Mg$_2$CdZnSe$_4$ (space group I-42m, #121), Na-on-Cd substitution (NaCd) by ML-r²SCAN+rVV10 with HSE06 band edges (remark: further charges may be stable) → transition level above valence band (0/-1) 0.7 eV